Estimates, from a fitted model

Columns: ML-estimated stiffness coefficient C11 [GPa]; ML-estimated enthalpy of formation [eV/atom]; ML-estimated bulk modulus [GPa]; ML-estimated melting temperature T_m [kelvin]
CuBr₀.₉₅F₀.₀₅ is 47.4 -0.55 37.3 740
Mo₀.₇Nb₀.₃B₁.₉₇ is 588 -0.51 282 2800
Pr4Lu3Ni2I3O20 is 179 -2.52 110 1700
Sm₃₃Rh₁₃B₁₈C₃₄ is 227 -0.61 135 2000
Ba₀.₂₈Pb₀.₇₂HfO₃ is 234 -3.00 134 2000
Cu0.94Ag0.06 is 172 0.01 140 1300
NaSr2CaZn2Cl11 is 45.6 -2.26 28.8 820
TiNbMo (Im-3m) is 260 -0.13 174 2200